Machine-learning estimates for materials that may not exist (not first-principles results).

We ran ML-r2SCAN on Ni2GeIn [P21/m, #11] and found that its modulus of rigidity (G) is 49 GPa.
We ran ML-r2SCAN+rVV10 on amorphous Zn79Sn17In4 oxide (remark: a learned potential made the glass) and found that its formation energy is -1.6 eV/atom.
We ran ML-r2SCAN on a neutral vacant O site in K2PaTaO6 [Fm-3m, #225] (O-rich) and found that its ΔEf is 6.6 eV.
When the (201) surface of MnFe3 [Pmmn] is calculated with ML-r2SCAN, the surface energy is 2.1 J/m².
When amorphous SiO2/HfO2 with an oxide layer of 50% Ti and 50% U is calculated with ML-r2SCAN (remark: a learned potential made the glass; this method failed a lab check; the HfO2 is largely crystalline), the Vth change is -0.21 V.
When largely disordered Lu on amorphous ZrO2 is calculated with ML-r2SCAN (remark: a learned potential made the glass; this method failed a lab check), the effective work function (EWF) is 3.5 eV.
When Ca2CdW3O12 [P1, #1] is calculated with ML-r2SCANh, the optical permittivity ε_opt is 3.9.
We ran ML-r2SCAN on a (1-10)-oriented LaYB2O6 surface [P-1, #2] and found that its surface energy is 0.8 J/m².
When Li2Tm2ThTl2S7 [C2/m, #12] is calculated with ML-HSE06 (remark: 4f levels left out), the estimated bandgap is 2.6 eV.
We ran ML-r2SCAN on InAsO4·H2O [P-1] and found that its ΔEf is -1.4 eV/atom.
When La8Ni2C [C2/m, #12] is calculated with ML-r2SCAN, the incompressibility is 29 GPa.
When BaMgHfSe4 [Pnma, #62] is calculated with ML-rev-vdW-DF2, the estimated bandgap is 0.9 eV.
We ran ML-r2SCAN on a neutral vacant Pt site in Pt3S [Pmmn, #59] (Pt-rich) and found that its ΔEf is 0.2 eV.
When the (151) surface of VHfGe3 [Cmcm] is calculated with ML-r2SCAN, the E_vac − EF is 4.3 eV.
We ran ML-evGW0 on Tm2Pb2Se2S3 [Pnma] (remark: 4f levels left out) and found that its estimated bandgap is 2.4 eV.
We ran ML-r2SCAN on the Al2O3–GaMn interface (remark: a learned potential made the glass) and found that its unrelaxed interfacial separation energy per unit area is 0.6 J/m².